| Compound | Symmetry | Case | Functional | Total energy change on exchanging the positions of two nearby atoms [eV] |
|---|---|---|---|---|
| Hf3Ni2S6 | P31m | interchange of one Hf atom and one S atom, charge: 0 | ML-r2SCAN | 8.08 |